formula & space group & method & remark & highest-frequency Γ mode without LO–TO splitting [cm^-1] \\
\hline
Mn10Ga2CoH3S22 & Pmmm, No. 47 & ML-r²SCAN & without LO-TO splitting & 1492 \\
Sr2CuReN4 & P2_1/m, No. 11 & ML-r²SCAN & without LO-TO splitting & 969 \\
MnGa2TeO6 & C2/c & ML-r²SCAN & without LO-TO splitting & 756 \\
KCu2F5 & Pnma, No. 62 & ML-r²SCAN & without LO-TO splitting & 542 \\
LaNd7Bi8S21O3 & R3c & ML-r2SCAN+rVV10 & without LO-TO splitting & 429 \\
PbO (plumbous oxide) & P-43m, No. 215 & ML-r²SCAN & without LO-TO splitting & 384 \\
CeVO3 (cerium(III) vanadium(III) oxide) & P2_1/c, No. 14 & ML-r2SCAN+U & without LO-TO splitting & 656 \\
PbSr2(SeO3)4 & C2/c, No. 15 & ML-r2SCANh & without LO-TO splitting & 886 \\
Fr2NaAsF6 & Fm-3m, No. 225 & ML-r²SCAN & without LO-TO splitting & 448 \\
SrF2 (strontium difluoride) & P2_12_12_1, No. 19 & ML-r²SCAN & without LO-TO splitting & 372 \\
CaGe4O9 & P321 & ML-r²SCAN & without LO-TO splitting & 914 \\
Bi2CuB2O7 & Pba2, No. 32 & ML-r²SCAN & without LO-TO splitting & 1317 \\
K2LiGaF6 & P1 & ML-r²SCAN & without LO-TO splitting & 569 \\
Ti6Th3N2 & C2/m, No. 12 & ML-r²SCAN & without LO-TO splitting & 509 \\
Ni3ZnTi4O12 & Im-3m, No. 229 & ML-HSE & without LO-TO splitting & 778 \\
Nb3ZnInNi3 & Aem2, No. 39 & ML-r²SCAN & without LO-TO splitting & 283 \\
AuSbSe3 & C2/m & ML-r²SCAN & without LO-TO splitting & 231 \\
CsZn2Cl5 & P2_1/m, No. 11 & ML-r2SCAN+rVV10 & without LO-TO splitting & 373 \\
Ba2HfZrV4O16 & P1, No. 1 & ML-r²SCAN & without LO-TO splitting & 965 \\
BaSb2O6 & C2/c & ML-r²SCAN & without LO-TO splitting & 774 \\
ZnBeTe2 & I-42d, No. 122 & ML-HSEsol & without LO-TO splitting & 479 \\
Co2Se3 (dicobalt triselenide) & Imm2, No. 44 & ML-r2SCAN+rVV10 & without LO-TO splitting & 287 \\
HfTi3Zn2 & P4mm, No. 99 & ML-r²SCAN & without LO-TO splitting & 272 \\
U2Mn2C3 & C2/m, No. 12 & ML-r²SCAN & without LO-TO splitting & 695 \\